Estimated by a model fitted to DFT

According to estimated r²SCAN+rVV10, a CuAu(001) [P4/mmm]/HfSiO4(110) [I41/amd] junction (remark: this method failed a lab check: work of separation) has a work of separation of 1.18 J/m². At the estimated r²SCAN+rVV10 level, P6/mmm LaCu2(10-10) on F-43m InAs(111)A (remark: this method failed a lab check: work of separation) shows a work of separation of 1.96 J/m². According to estimated r²SCAN+rVV10, a Sr2NI(10-14) [R-3m]/SrP(10-10) [P-62m] junction has a work of separation of 0.69 J/m². At the estimated r²SCAN+rVV10 level, a Ge(110) [Fd-3m]/TlInS2(10-12) [P63/mmc] junction shows a work of separation of 1.03 J/m². According to estimated r²SCAN+rVV10, a W(110) [Im-3m]/CoGa3(111) [P42/mnm] junction has a work of separation of 3.6 J/m². At the estimated r²SCAN+rVV10 level, an Au(111) [Fm-3m]/KI(100) [Fm-3m] junction (remark: this method failed a lab check: work of separation) shows a work of separation of 0.48 J/m². At the estimated r²SCAN+rVV10 level, a ThP(100) [Fm-3m]/Fe2B(001) [I4/mcm] junction shows a work of separation of 2.91 J/m². According to estimated r²SCAN+rVV10, an YSi(001) [Cmcm]/Sc5Ge3(10-10) [P63/mcm] junction has a work of separation of 2.17 J/m². At the estimated r²SCAN+rVV10 level, YAlO3(010) with a Sc(0001) overlayer (remark: this method failed a lab check: a work of adhesion's change between two substrates) shows a work of separation of 3.56 J/m². According to estimated r²SCAN+rVV10, C49-structured TiSi2(001) with a Cu3Au(111) overlayer (remark: this method has passed no lab check, and failed one on pairs that react) has a work of separation of 2.82 J/m². According to estimated r²SCAN+rVV10, a Ti3SiC2(0001) [P63/mmc]/NbN(100) [Fm-3m] junction has a work of separation of 3.52 J/m². At the estimated r²SCAN+rVV10 level, a LuS(100) [Fm-3m]/NbN(10-12) [P-6m2] junction shows a work of separation of 2.87 J/m².